Rough figures, taken from calculations and perturbed at random

{"formula": "monoclinic HfO2", "sg": "No. 14", "case": "defect pair of an Al atom occupying a Hf lattice site and a N atom occupying an O lattice site (Al_Hf–N_O)", "xc": "approximate HSE06", "remark": "Al_Hf–N_O(+4) has rearranged away from the named sites; the host may rearrange around Al_Hf(+1); the host may rearrange around N_O(+6); N_O(+6) may not be converged", "pair binding energy (Fermi level at the host's own trapped hole's level, isolated defects minus complex) [eV]": 2.16}
{"formula": "2H-MoS2", "case": "defect pair of a C atom occupying a S lattice site and a H interstitial defect (C_S–H_i)", "xc": "approximate HSE06", "pair binding energy (neutral defects, isolated defects minus complex) [eV]": 2.55}
{"formula": "wurtzite GaN", "sg": "No. 186", "case": "defect pair of an In atom occupying a Ga lattice site and a Mn atom occupying a Ga lattice site (In_Ga–Mn_Ga)", "xc": "approximate HSE06", "pair binding energy (Fermi energy at the conduction band edge, isolated defects minus complex) [eV]": 0.01}
{"formula": "InGaAs2", "sg": "No. 115", "case": "C hopping between interstitial positions, ordered zinc-blende, neutral, unpaired electrons: 2", "xc": "approximate HSE06", "remark": "The search reached its limit of time before it had tried every likely hop, so a lower path is likelier than usual; In r2SCAN, with 0 unpaired electrons, a form that isn't compact lies up to 0.2 eV below the one that the barrier counts from; In r2SCAN, at the highest saddle, a mostly filled level lies 0.22 eV above the host's conduction edge, so with that method's gap the defect may not hold this charge there; In HSE06 the form with 0 unpaired electrons is 0.08 eV lower, and its own barrier is 0.68 eV", "migration barrier in the (0 0 1) plane [eV]": 0.7}
{"formula": "4H-SiC", "case": "defect pair of the C self-interstitial and a F interstitial defect (C_i–F_i)", "xc": "approximate HSE06", "remark": "the host may rearrange around C_i–F_i(+3)", "pair binding energy ((C_i-F_i)^+3 from C_i^+2 + F_i^+1, isolated defects minus complex) [eV]": 1.96}
{"formula": "wurtzite AlN", "case": "defect pair of a Ge atom occupying an Al lattice site and a Sc atom occupying an Al lattice site (Ge_Al–Sc_Al)", "xc": "approximate HSE06", "remark": "some electrons of Ge_Al–Sc_Al(-2) may be the host's own", "trap level E_t − E_v (-1/-2) [eV]": 5.36}
{"formula": "cubic diamond (C)", "case": "defect pair of As at a substitutional site and Mg at a substitutional site (As_C–Mg_C)", "xc": "approximate HSE06", "pair binding energy (Fermi energy at mid-gap, isolated defects minus complex) [eV]": 2.6}
{"formula": "zinc-blende GaAs", "case": "defect pair of a Mg atom occupying a Ga lattice site and a Ga monovacancy (Mg_Ga–V_Ga)", "xc": "approximate HSE06", "remark": "Mg_Ga–v_Ga can rearrange into a lower defect; v_Ga can rearrange into a lower defect", "pair binding energy ((Mg_Ga-V_Ga)^-2 from Mg_Ga^-1 + V_Ga^-1, isolated defects minus complex) [eV]": 0.25}